| compound | space group | case | theory | remark | result |
|---|---|---|---|---|---|
| Pnnm CuSe2 (010)/R-3m Bi2GeTe4 (0001) interface | - | - | ML-r2SCAN+rVV10 with HSE06 band edges | this method failed a lab check | electron barrier 0.11 eV |
| a-Si0.69Sr0.31O0.2N0.99 | - | - | ML-r2SCAN+rVV10 | a learned potential made the glass | Young's modulus 130 GPa |
| Pt3Sn (111) contact to 1L Sb2Te3 | - | - | ML-r2SCAN+rVV10 | - | unrelaxed work of separation 1.30 J/m² |
| BiCu4Al7O16 | P2/m | - | ML-r2SCAN+U | without LO-TO splitting | top optical phonon 810 cm⁻¹ |
| amorphous Si24As10Se66 | - | - | ML-r2SCAN+D3 | a learned potential made the glass | formation energy -0.30 eV/atom |
| a-Al2O3-GeO2 (29.1 mol% GeO2, balance Al2O3) | - | - | ML-DFT-r2SCAN | a learned potential made the glass | static dielectric constant 8.9 |
| monoclinic Mo2NiF6 | C2/m | - | ML-r2SCAN+U and HSE06 | - | electronic permittivity 2.86 |
| Na (110) on top of Mo2N (001) | - | - | ML-r2SCAN+rVV10 | this method failed a lab check | work of separation 1.20 J/m² |
| orthorhombic Sc2Pd3 | Cmcm | V_{Pd}^{0} center, Pd-rich | ML-DFT-r2SCAN | - | defect formation energy 1.64 eV |
| R-3m KLaS2(10-11) on P-43m Cu3NbSe4(100) | - | - | ML-r2SCAN+rVV10 | this method failed a lab check | work of separation 0.80 J/m² |
| monoclinic BaLi2Al8F30 | P2_1/c | - | ML-DFT-r2SCAN | - | hole mass 18.6 m_e |
| Ti16AlSiGe24Ir3N3 | I-4m2 | - | ML-DFT-r2SCAN | - | shear modulus 90 GPa |
| Mg5PtV12O36 | C2/m | (110) surface | ML-DFT-r2SCAN | - | ionization potential 6.58 eV |
| orthorhombic Na2LuBiS4 | Imma | - | ML-r2SCAN+rVV10 | - | energy of formation -1.50 eV per atom |
| a-Se33Te27Si25Ge15 | - | - | ML-r2SCAN with HSE06's shift | a learned potential made the glass; this method failed a lab check | estimated Tauc gap 1.31 eV |
| monoclinic Li2ZrTe3 | C2/m | vanadium at the Te position | ML-r2SCAN+rVV10 with HSE06 band edges | further charges may be stable | transition level above valence band (0/-1) 0.52 eV |